Estimated by a model fitted to DFT

crystal  theory  work of separation [J/m^2]
P63/mmc Dy(10-10) on P21/m MoTe2(001)  ML-estimated r2SCAN+rVV10  1.7
cubic FeSi (110) deposited on cubic LaP (100)  ML-estimated r2SCAN+rVV10  1.8
cubic YPt3 (111) deposited on cubic VN (100)  ML-estimated r2SCAN+rVV10  2.2
hexagonal Ti2InN (0001) deposited on cubic Pt (100)  ML-estimated r2SCAN+rVV10  6.6